Estimates for ideal, clean interfaces

ML-predicted r2SCAN+rVV10 gives a cubic CuBr (110)/cubic TiCoSb (110) junction an interfacial work of separation of 1.56 J/m^2.